ML-DD-RSH-CAM gives Cs vacancy in CsIn9As8Te2 (space group I-4m2) (remark: further charges may be stable) a (-/0) CTL above the VBM of 0.00 eV.